These calculated values have been blurred a little, so none is exact

Q: What does approximate HSE06 give for the vacancy–chlorine complex (v_O–Cl_O) in alpha-aluminium oxide [No. 167] (remark: the host may rearrange around Cl_O–v_O(-1))?
A: The (0/−) acceptor level above the valence band is 6.43 eV.